Si(111) covered by YIr2, with segregated Al; ML-r²SCAN with HSE06 band edges (remark: this method failed a lab check); barrier height ΦBn: 0.6 eV
GaP(001) covered by ScGa; ML-r²SCAN with HSE06 band edges (remark: this method failed a lab check); barrier height ΦBn: 0.9 eV